Neural-network predictions:

With ML-DFT (r2SCAN), we obtain for barium magnesium selenide (BaMg₂Se₃) in P1, #1 a predicted E_g of 2.58 eV.
Calculations on interstitial selenium in lanthanum copper selenide (LaCu₃Se₃) in P3̄1m, #162 with ML-r²SCAN with HSE06 band edges (remark: further charges may be stable) yield a charge-state transition level (+1/0) referenced to the VBM of 0.20 eV.
Calculations on a dilute Mg solute in indium (In) in Pm3̄n, #223 with ML-DFT (r2SCAN) yield a heat of solution ΔH_sol from the pure element of -0.02 eV.
Calculations on barium zinc platinum nitride (Ba₃Zn₂PtN₄) in F4̄3m, #216 with ML-DFT (r2SCAN) yield an incompressibility of 81 GPa.
With ML-r²SCAN+rVV10, we obtain for amorphous zirconium tellurium titanium niobium oxide (Zr₀.₆₇Te₀.₁₇Ti₀.₀₉Nb₀.₀₇O₂.₀₃₅) (remark: a learned potential made the glass) a modulus of elasticity of 109 GPa.
Calculations on Y₂Si₂Se in P6̄m2, #187 with ML-DFT (r2SCAN) yield a formation energy per atom of -1.24 eV per atom.
Calculations on the (311) surface of Ni-Au-Sn compound Ni₂AuSn in Fm3̄m, #225 with ML-DFT (r2SCAN) yield a surface energy per unit area of 1.27 J m-2.
Calculations on FeCo(110) on a Sr₃GaN₃(101̄1) substrate with ML-r²SCAN+rVV10 (remark: this method failed a lab check) yield a work of separation per unit area of 1.71 J m-2.
With ML-DFT (r2SCAN), we obtain for GaP(001) contacted by Pt₃Te₄ a specific interfacial energy of 0.63 J m-2.
With ML-DFT (PBEsol), we obtain for the (100) surface of V-Ta-W compound VTa₃W₂ in Cmmm, #65 a surface energy per unit area of 2.98 J m-2.
With ML-r²SCAN+rVV10, we obtain for the Mg-Pd-Sn compound Mg₂PdSn₃ in Pmm2, #25 an incompressibility of 62 GPa.
With ML-DFT (r2SCAN), we obtain for CaLa6In6Si8Pd20 in Pm a formation energy per atom of -0.83 eV per atom.
With ML-r²SCAN+U, we obtain for Ni2MoO6 in C222 a hole effective mass m_h* of 4.4 m0.
Calculations on silver palladium rhodium oxide (AgPdRhO₄) in Imma, #74 with ML-hybrid DFT (HSE06) yield a predicted E_g of 1.20 eV.
Calculations on Mg60In15Pd2Au3 in Cmmm with ML-DFT (r2SCAN) yield an intraband plasma frequency of 4.03 eV.
With ML-DFT (r2SCAN), we obtain for the (111̄) surface of zinc beryllium ruthenium sulfide (Zn₇Be₈RuS₁₆) in P1, #1 an IP of 5.33 eV.
Calculations on amorphous B₀.₈₈N₀.₁₂:H (17 at.% H, 1.746 g/cc) with ML-DFT (r2SCAN) (remark: a learned potential made the glass) yield a static dielectric constant of 8.6.
Calculations on amorphous Hf90Zr10 oxynitride with 46% N with ML-r²SCAN+rVV10 (remark: a learned potential made the glass) yield a modulus of elasticity of 165 GPa.
Calculations on a LiI(111)/MgS(100) heterostructure with ML-r²SCAN+rVV10 with HSE06 band edges yield a valence band discontinuity ΔE_v (positive if higher in the film) of 0.18 eV.
With ML-r²SCAN with HSE06's shift, we obtain for amorphous As21Hf65Se14 (remark: a learned potential made the glass; this method failed a lab check) a predicted optical band gap (Tauc) of 2.74 eV.
With ML-r²SCAN with HSE06 band edges, we obtain for substitutional bromine on the selenium site in BaB₂Se₆ in Cmce, #64 (in the growth environment that most promotes this defect) (remark: further charges may be stable) a formation energy ΔE_f with the Fermi level at the center of the bandgap of 1.55 eV.
Calculations on Sb2NiSnO6 in P21/c with ML-r²SCAN+U yield a hole effective mass m_h* of 2.31 m0.
With ML-hybrid DFT (HSE06), we obtain for bismuth gallium hafnium oxide (BiGaHfO₅) in C2/c, #15 a high-frequency relative permittivity of 4.61.
With ML-r²SCAN+rVV10, we obtain for the (001) surface of TaHS3 in Pnma (from the bulk band edges) an IP of 6.03 eV.